Machine-learning estimates, not calculations

formula & symmetry & system & method & remark & result \\
\hline
wurtzite gallium(III) nitride & - & oxygen interstitial defect paired with selenium at the nitrogen position & ML-predicted DFT-HSE06 & shallow levels aren't counted & (+1/-1) level relative to the valence band maximum 1.98 eV \\
β-Si3N4 & P63/m & Nb on Si's site next to Si on N's site & surrogate DFT-HSE06 & - & E$_b$ ($\mathrm{Nb_{Si}}$[0] + $\mathrm{Si_{N}}$[+1] → ($\mathrm{Nb_{Si}}$–$\mathrm{Si_{N}}$)[+1], positive means attraction) 1.16 eV \\
diamond cubic Si & Fd-3m & interstitial Li next to interstitial Si & estimated DFT-HSE06 & - & E$_b$ (neutral pair from neutral constituents, positive means attraction) 1.2 eV \\
2H-molybdenum(IV) sulfide & P6$_3$/mmc & tellurium at the sulfur position paired with magnesium at the molybdenum position & ML-estimated DFT-HSE06 & - & E$_b$ (Fermi level at the valence band maximum, positive means attraction) 0.87 eV \\
cubic boron nitride & - & oxygen at the nitrogen position paired with barium at the boron position & ML-DFT-HSE06 & - & E$_b$ (neutral pair from neutral constituents, positive means attraction) 6.09 eV \\
monoclinic hafnium dioxide & - & interstitial vanadium diffusion, q=0 & ML-predicted DFT-r2SCAN & - & migration barrier 2.72 eV \\
HfSiO$_4$ (hafnium orthosilicate) & I4$_1$/amd & indium at the silicon position paired with carbon at the hafnium position & ML-predicted DFT-HSE06 & - & E$_b$ ($\mathrm{C_{Hf}}$[0] + $\mathrm{In_{Si}}$[0] → ($\mathrm{C_{Hf}}$–$\mathrm{In_{Si}}$)[0], positive means attraction) 1.73 eV \\
α-quartz germanium oxide & P3$_1$21 & fluorine interstitial defect paired with carbon at the oxygen position & surrogate DFT-HSE06 & - & E$_b$ ($\mathrm{C_{O}}$[+2] + $\mathrm{F_{i}}$[+1] → ($\mathrm{C_{O}}$–$\mathrm{F_{i}}$)[+3], positive means attraction) 3.66 eV \\
bixbyite In2O3 & Ia-3 & interstitial Cu next to interstitial O & ML-estimated DFT-HSE06 & - & E$_b$ ($\mathrm{Cu_{i}}$[+1] + $\mathrm{O_{i}}$[0] + e⁻ → ($\mathrm{Cu_{i}}$–$\mathrm{O_{i}}$)[0], positive means attraction) 1.4 eV \\
β-gallia & - & diffusion of gallium-site manganese via gallium vacancies, q=-2 & ML-predicted DFT-HSE06 & - & migration barrier 2.42 eV \\
cubic indium(III) phosphide & F-43m & vanadium interstitial defect paired with a phosphorus-on-indium antisite & surrogate DFT-HSE06 & - & E$_b$ ($\mathrm{P_{In}}$[+1] + $\mathrm{vanadium_{i}}$[+1] → ($\mathrm{P_{In}}$–$\mathrm{vanadium_{i}}$)[+2], positive means attraction) 0.96 eV \\
α-stannous oxide & - & indium at the tin position paired with indium at the tin position & ML-DFT-HSE06 & - & E$_b$ ($\mathrm{In_{Sn}}$[-1] + $\mathrm{In_{Sn}}$[-1] + h⁺ → ($\mathrm{In_{Sn}}$–$\mathrm{In_{Sn}}$)[-1], positive means attraction) 0.05 eV \\
rutile titania & - & indium at the titanium position paired with chlorine at the oxygen position & ML-predicted DFT-HSE06 & - & E$_b$ ($\mathrm{Cl_{O}}$[+3] + $\mathrm{In_{Ti}}$[+1] → ($\mathrm{Cl_{O}}$–$\mathrm{In_{Ti}}$)[+4], positive means attraction) 0.41 eV \\
wurtzite BeO & P63mc & C on O's site next to Sc on Be's site & ML-predicted DFT-HSE06 & - & E$_b$ (Fermi level at the conduction band minimum, positive means attraction) 0.04 eV \\
α-Al2O3 & R-3c & Fe on Al's site next to Si on Al's site & ML-estimated DFT-HSE06 & - & E$_b$ (neutral pair from neutral constituents, positive means attraction) 4.03 eV \\
4H-SiC & P63mc & Be on Si's site next to interstitial Cu & ML-DFT-HSE06 & - & E$_b$ ($\mathrm{Be_{Si}}$[-1] + $\mathrm{Cu_{i}}$[+1] → ($\mathrm{Be_{Si}}$–$\mathrm{Cu_{i}}$)[0], positive means attraction) 1.7 eV \\
α-quartz silicon dioxide & - & $\mathrm{Bi_{i}}$ migration, q=+1 & ML-DFT-r2SCAN & - & migration barrier 0.59 eV \\
zinc-blende boron arsenide & - & $\mathrm{H_{i}}$ migration, q=+1 & ML-predicted DFT-r2SCAN & - & migration barrier 0.62 eV \\
ordered Hf$_{0.5}$Zr$_{0.5}$O$_2$ & Pc & rhenium at the zirconium position paired with lanthanum at the zirconium position, an ordered alloy & ML-estimated DFT-HSE06 & - & E$_b$ ($\mathrm{La_{Zr}}$[-1] + $\mathrm{Re_{Zr}}$[-1] → ($\mathrm{La_{Zr}}$–$\mathrm{Re_{Zr}}$)[-2], positive means attraction) 0.06 eV \\
sinoite (disilicon dinitride oxide) & - & chlorine at the nitrogen position paired with aluminum at the silicon position & ML-predicted DFT-HSE06 & - & E$_b$ (Fermi level in the middle of the gap, positive means attraction) 2.15 eV \\
monoclinic zirconium oxide & - & carbon interstitial defect paired with yttrium at the zirconium position & ML-DFT-HSE06 & shallow levels aren't counted & (0/-1) level's depth below the conduction band minimum 1.89 eV \\
zinc-blende ZnTe & - & diffusion of zinc-site iron via zinc vacancies, q=0 & surrogate DFT-r2SCAN & - & migration barrier 1.44 eV \\
Sc2O3 & Ia-3 & Zr migration by the interstitial mechanism, bixbyite, charge +2 & ML-estimated DFT-HSE06 & - & migration barrier 2.22 eV \\
tetragonal strontium titanium oxide & I4/mcm & copper interstitial defect paired with tin at the titanium position & ML-predicted DFT-HSE06 & shallow levels aren't counted & (+3/+2) level relative to the valence band maximum 0.41 eV \\
zircon (ZrSiO$_4$) & - & lanthanum at the silicon position paired with beryllium at the silicon position & surrogate DFT-HSE06 & - & E$_b$ ($\mathrm{Be_{Si}}$[+1] + $\mathrm{La_{Si}}$[+1] → ($\mathrm{Be_{Si}}$–$\mathrm{La_{Si}}$)[+2], positive means attraction) 1.8 eV \\
diamond-cubic germanium & Fd-3m & zinc at a substitutional site paired with hafnium at a substitutional site & ML-estimated DFT-HSE06 & shallow levels aren't counted & (-1/-2) level relative to the valence band maximum 0.28 eV \\
TiN & Fm-3m & Re migration by the vacancy mechanism, rock-salt, on N's site, paired with a vacancy of N & ML-estimated DFT-r2SCAN & - & migration barrier 3.71 eV \\
WC-type tantalum mononitride & - & diffusion of tantalum-site scandium via tantalum vacancies & ML-estimated DFT-r2SCAN & - & migration barrier 3.65 eV \\
cubic yttrium(III) oxide & - & iron at the yttrium position paired with fluorine at the oxygen position & estimated DFT-HSE06 & - & E$_b$ ($\mathrm{F_{O}}$[0] + $\mathrm{Fe_{Y}}$[-1] → ($\mathrm{F_{O}}$–$\mathrm{Fe_{Y}}$)[-1], positive means attraction) 0.76 eV \\
zinc-blende CdTe & F-43m & In on Cd's site next to Mg on Cd's site & surrogate DFT-HSE06 & - & E$_b$ (Fermi level at the valence band maximum, positive means attraction) 0.04 eV \\
periclase (magnesia) & - & nickel interstitial defect paired with a magnesium vacancy defect & surrogate DFT-HSE06 & - & E$_b$ ($\mathrm{v_{Mg}}$[-2] + $\mathrm{Ni_{i}}$[0] → ($\mathrm{v_{Mg}}$–$\mathrm{Ni_{i}}$)[-2], positive means attraction) 1.01 eV \\
CaF2 & Fm-3m & Al on Ca's site next to interstitial vanadium (V, which isn't a vacancy) & surrogate DFT-HSE06 & - & E$_b$ ($\mathrm{Al_{Ca}}$[+1] + $\mathrm{vanadium_{i}}$[+2] → ($\mathrm{Al_{Ca}}$–$\mathrm{vanadium_{i}}$)[+3], positive means attraction) -0.35 eV \\